Compound, Space group, Case, Method, Result
YB3O6, C2/c, "(110) surface, from the bulk band edges", ML-HSE06, electron affinity 1.1 eV
In3Co2Mg2, C2/m, -, ML-r2SCAN, interband ε2 (3 eV) 18
Mg3La, Pm-3m, -, ML-r2SCAN+rVV10, interband ε2 (3 eV) 9
ordered Sr0.5Ca0.5Au2In, R-3m, -, ML-r2SCAN, interband ε2 (5 eV) 4.9
Cu11Si, Fddd, -, ML-r2SCAN, mean interband ε2 from 800 to 2500 nm 41
Al2Si2O7, C2/m, -, ML-r2SCAN, vibrational free energy (50 K) 100 meV/atom
CdHg2CaTe4, I-4, -, ML-HSE06, predicted least direct gap 1.3 eV
Ga2Pt2Mn, P4/nmm, -, ML-r2SCAN, wavelength (dip in reflectance) 484 nm
MoO2 (100) (P42/mnm)/YMg (100) (Pm-3m) interface, -, -, ML-r2SCAN+rVV10, shortest distance across 2.1 Å
Pt7Ni5Co25V14, P63mc, -, ML-r2SCAN, magnetisation 0.46 T
VF5, C2/c, -, ML-r2SCAN+rVV10 and r2SCAN, electron Frohlich coupling 10
SnCu6Al10As2S16, P1, at 300 K, ML-r2SCAN+rVV10, lattice thermal conductivity in 100 nm grains 1.9 W/(m K)
Ca8N5Te, I-4, -, ML-r2SCAN+rVV10, resistivity times mean free path along best axis 47 ×10⁻¹⁶ Ω m²
Mg3SiB4, P-6m2, -, ML-r2SCAN, resistivity times mean free path along best axis 9 ×10⁻¹⁶ Ω m²
Ta6CoGa2, P-62m, -, ML-r2SCAN, reflectance (450 nm) 51 %
FeMo17Ge36, P2, -, ML-r2SCAN, lead of parallel spins over the best other order -4 meV per magnetic atom